# Values estimated by a neural network for materials that may not exist (not simulated directly)

Compound	Space group	Functional	Transport spin polarization [%]
VSiTe6	C2/m	ML-r2SCAN+rVV10	-6
rhombohedral MnMoSeSO	R-3m	ML-r²SCAN	7
tetragonal Ta₂Mn₂AlFe₅Si₂B₂	P4mm	ML-r²SCAN	18
rhombohedral ScHf₂MoNi₈	R3m	ML-r²SCAN	-4
rhombohedral ScHf₂NbCo₈	R3m	ML-r²SCAN	37
Zr6Al8Co5Cu2	R32	ML-r²SCAN	11
Zr2NbRu9	R-3m	ML-r²SCAN	1
orthorhombic Hf₃MnVIr₂W₂	Pnma	ML-r²SCAN	-2
monoclinic Ca₅Co₉Si₃Ge₃	P2₁/c	ML-r²SCAN	26
monoclinic Gd₂Sc₈Fe₂₅Ge₂P₁₆	Cm	ML-r²SCAN	-1
YSc10AlV3Zn2	Amm2	ML-r²SCAN	-4
MnCr2Se6	C2/m	ML-r2SCAN+rVV10	14